Compound & Method & Remark & Result \\
\hline
amorphous germanium-silicon-sulfur (6 at.% Ge, 26 at.% Si and 68 at.% S) & ML-r2SCAN & a learned potential made the glass & static dielectric constant 4.83 \\
Fm-3m PtSn2(111) on Fm-3m SrS(100) & ML-r2SCAN+rVV10 with HSE06 band edges & this method failed a lab check & barrier height ΦBn 1.33 eV \\